Properties predicted by machine learning for real and hypothetical materials

With ML-r2SCAN, we obtain for La3Co7Mg2 [No. 166] a net magnetic moment μ of 0.010 μ_B/atom.
Calculations on C12H9Cl2N5OZn2 [No. 15] with ML-r2SCAN+rVV10 yield a hole DOS effective mass of 9.2 m_0.
With ML-r2SCAN, we obtain for Er(SH)3 [P63/m] a maximum polar-mode LO frequency ω_LO of 2955 cm-1.
With ML-HSE06, we obtain for BaSr7Ge12O24Mo2 [No. 160] a predicted SOC-corrected band gap of 2.25 eV.
Calculations on SnGe2Si [No. 122] (evaluated at temperature T = 300 K) with ML-r2SCAN yield a four-phonon scattering as a percentage of all scattering of heat-carrying phonons of 8.8.
Calculations on PaNpO4 [No. 166] with ML-r2SCAN yield a separation of the two highest valence bands in the VBM spin channel of 0.081 eV.
Calculations on La2Ag3Ru2 [C2/m] with ML-r2SCAN yield a N(E_F) of 0.484 per eV per atom.
Calculations on C14H20Cl2N2Na2O7S2 [C2] with ML-r2SCAN+rVV10 yield a predicted volume deformation potential of the band gap a_V of 0.42 eV.